Crystal & Space group & Functional & Vibrational contribution to the free energy at 100 K [meV/atom] \\
\hline
CaPu(BO$_3$)$_2$ & No. 148 & ML-r2SCAN+U & 91 \\